Learned estimates of DFT results for possibly hypothetical materials.

Calculations on Y3Ag3TeS8 (space group #82) with ML-DFT (r2SCAN) yield an enthalpy of formation of -1.19 eV atom⁻¹.
Calculations on Ca3H5Cl (space group #63) with ML-DFT (r2SCAN) yield an enthalpy of formation of -0.99 eV atom⁻¹.